Learned estimates of DFT results for materials that may not exist

crystal  method  remark  elastic modulus (E) [GPa]
a-P61Cu29Mg10  ML-r2SCAN meta-GGA  a learned potential made the glass; the modulus is about 15% above a fully relaxed glass's  71
a-Si0.54Li0.29B0.17O0.48N0.67  ML-r²SCAN+rVV10  a learned potential made the glass  132
Ti54Ta36B10 metallic glass  ML-r2SCAN meta-GGA  a learned potential made the glass; the modulus is about 15% above a fully relaxed glass's  113
a-SrO-SiO2-SnO2-Al2O3 (molar ratio 61.2:19.4:17.3:2)  ML-r²SCAN+rVV10  a learned potential made the glass  66
W93C7 metallic glass (2.257 g/cc)  ML-r²SCAN+rVV10  a learned potential made the glass  261
Ta86B14 metallic glass  ML-r2SCAN meta-GGA  a learned potential made the glass; the modulus is about 15% above a fully relaxed glass's  168
amorphous Ni42Sr30Al24Si4 oxide  ML-r²SCAN+rVV10  a learned potential made the glass  74
amorphous Si81Mg13Ge6 oxide  ML-r²SCAN+rVV10  a learned potential made the glass  68
a-TeO2-ZnO-In2O3 (molar ratio 54.4:34.4:11.1)  ML-r²SCAN+rVV10  a learned potential made the glass  58
Ni55Sn31B14 metallic glass  ML-r2SCAN meta-GGA  a learned potential made the glass; the modulus is about 15% above a fully relaxed glass's  85
Co88P7Al5 metallic glass  ML-r2SCAN meta-GGA  a learned potential made the glass; the modulus is about 15% above a fully relaxed glass's  156
a-B55N39C6 (1.925 g/cc)  ML-r²SCAN+rVV10  a learned potential made the glass  156
Al79Hf12W9 metallic glass  ML-r2SCAN meta-GGA  a learned potential made the glass; the modulus is about 15% above a fully relaxed glass's  122
a-SnO2-In2O3-Al2O3 (molar ratio 87.6:7.9:4.5)  ML-r²SCAN+rVV10  a learned potential made the glass  129
amorphous Si64H20N16 at 2.395 g/cm³  ML-r²SCAN+rVV10  a learned potential made the glass  115
amorphous B45W29Mg26 oxide  ML-r²SCAN+rVV10  a learned potential made the glass  49.8